Surrogate-model predictions

Compound & Theory & Ideal work of separation [J m⁻²] \\
\hline
film of cubic RuAl(110) on rhombohedral Pt2Te3(0001) & ML-predicted r²SCAN+rVV10 & 1.59 \\